Rough figures, taken from calculations and perturbed at random.

The partitioning energy (bulk Si0.5Ge0.5 minus bulk Si) for B in place of Ge or Si at the interface of Si0.5Ge0.5 on Si(110) (1.19×10¹⁴ per cm²) (remark: the alloy is an ordered stand-in), according to approximate DFT-HSE06, is -0.31 eV.
Going by approximate r²SCAN with hybrid band edges, the valence band offset (4H-SiC relative to Zr0.8Y0.2O1.9) for the 4H-SiC–a-Zr0.8Y0.2O1.9 interface (remark: a learned potential made the glass) should be 1.43 eV.
Using approximate DFT-HSE06, we find that the max. ETS over solute jumps for vacancy-assisted diffusion of substitutional Zn on Al sites in θ-aluminum oxide (q=-4) (remark: The guest and the vacancy have formal charges of one sign, so they may repel, and be kept together only by the definition) is 1.53 eV.
The value we adopt for the approximate r²SCAN+rVV10 with HSE06 band edges conduction band offset (WS2 relative to WSeTe) of a bilayer with WS2 on top of WSeTe is about -0.7 eV.
Result for the complex formed by a H interstitial defect and a C-on-O substitution in α-aluminum oxide (R-3c), approximate PBE0 level, binding energy Eb (positive means attraction) for C_O^2- + H_i^+ -> (C_O–H_i)^-: 4.44 eV.
For C in the W matrix (T = 700 K), the GB segregation free energy expected from approximate DFT-r2SCAN is -2.91 eV.
For the metastable trap depth Ec − Et (+/0) for the complex formed by a H interstitial defect and a Sn-on-Ga substitution in IGZO (P2/m, an ordered alloy), the approximate DFT-HSE06 value is 0.97 eV.
If you need the metastable trap level Et − Ev (2-/3-) for the complex formed by a Cu interstitial defect and a C-on-O substitution in sapphire (aluminum oxide) (remark: the host may rearrange around C_O–Cu_i(-3); a level of C_O–Cu_i may be missing), approximate DFT-HSE06 gives about 7.5 eV.
For I-42d AgInTe2(001) on P42/mnm MgSb2O6(100), approximate r²SCAN+rVV10 with HSE06 band edges gives the valence band offset (AgInTe2 relative to MgSb2O6) as about 2.68 eV.
Turning to Au diffusing interstitially in ordered zinc-blende Si0.5Ge0.5 (q=-1), the approximate DFT-HSE06 3D migration barrier amounts to 1.02 eV.
